Surrogate-model predictions

Q: What does estimated r2SCAN+rVV10 give for CoPt (001)/Sn (110)?
A: The work of separation is 3.1 J/m².

Q: What does estimated r2SCAN+rVV10 give for P63/mmc NbSe2(0001) on Cmcm SrSn(010)?
A: The work of separation is 1.24 J/m².

Task: estimate the estimated r2SCAN+rVV10 result for zircon-type YPO4 (100) with a CuZn (110) overlayer (remark: this method failed a lab check: a work of adhesion's change between two substrates).
Answer: work of separation 0.63 J/m²

Task: estimate the estimated r2SCAN+rVV10 result for Hf5Si3 (10-10)/Y2O3 (110) (remark: this method failed a lab check: work of separation).
Answer: work of separation 2.1 J/m²